Output of a DFT surrogate for real and hypothetical materials (not first-principles results).

InGaP$_2$/Sc$_2$Ti$_2$O$_7$ interface by ML-r²SCAN with hybrid band edges (remark: a learned potential made the glass; this method failed a lab check) -> conduction-band offset ΔE$_c$ (Sc$_2$Ti$_2$O$_7$ relative to InGaP$_2$) 1.04 eV
monolayer MoSi$_2$N$_4$ in contact with HfN(100) by ML-r²SCAN+rVV10 -> unrelaxed work of separation W$_{sep}$ 0.83 J m-2
P4/nmm SnO(001) on Fm-3m Rb2O(111) by ML-r²SCAN+rVV10 with HSE06 band edges -> VBO (SnO − Rb$_2$O) 0.16 eV
TlCuCd12S14 (space group R3), (14-50) surface by ML-r²SCAN -> surface energy σ 0.45 J m-2
Mo$_3$B$_2$(201) [P4/mbm]/SiGe(110) [F$\bar{4}$3m] by ML-r²SCAN+rVV10 with HSE06 band edges (remark: this method failed a lab check) -> n-type Schottky barrier 0.63 eV
Si/Zr$_{0.7}$Be$_{0.3}$O$_{1.7}$ interface by ML-r²SCAN with hybrid band edges (remark: a learned potential made the glass; this method failed a lab check) -> conduction-band offset ΔE$_c$ (Zr$_{0.7}$Be$_{0.3}$O$_{1.7}$ relative to Si) 1.33 eV
hexagonal Ti$_9$Ga$_6$Re$_2$W$_9$ (space group P6$_3$/mmc) by ML-GGA-PBEsol -> electrical resistivity at 300 K 100 μΩ-cm
TaAl$_3$ in contact with Si(110) by ML-r²SCAN with HSE06 band edges (remark: this method failed a lab check) -> n-type Schottky barrier 0.45 eV
orthorhombic HgZn$_3$Te$_4$ (space group Pmn2$_1$), Te-site P by an ML model of the study of a defect (r²SCAN+rVV10, against HSE06's band edges) (remark: further charges may be stable) -> mid-gap defect formation energy in the most favourable chemical-potential limit 0.36 eV
Ir2PtSb (space group F-43m), (100) surface by ML-r²SCAN -> work function 4.84 eV
Cs2ThTe3 (space group C2/m) by ML-r²SCAN -> shear modulus μ 10.1 GPa
bilayer AlS by ML-r²SCAN+rVV10 (remark: this method failed a lab check) -> interfacial work of separation 0.225 J m-2
trigonal Si$_2$HCl (space group P3m1) by ML-r²SCAN+rVV10 -> m$_h$* 0.69 m₀
Fm-3m NaBr(100) on Fm-3m Mg2Sn(111) by ML-r²SCAN+rVV10 with HSE06 band edges -> VBO (NaBr − Mg$_2$Sn) -4.62 eV
ZnTe$_{0.375}$S$_{0.625}$/AlSb$_{0.75}$As$_{0.25}$ interface, coherently strained to (001)-oriented GaAs by ML-HSE06+SOC (remark: this method failed a lab check) -> CBO (AlAs$_{0.25}$Sb$_{0.75}$ − ZnS$_{0.625}$Te$_{0.375}$) -0.16 eV
Y2Hf2CoIr (space group P4/mmm), Ir and Y on each other's sites, charge: 0 by ML-r²SCAN -> defect formation energy E$_{form}$ of a closely spaced antisite pair 3.85 eV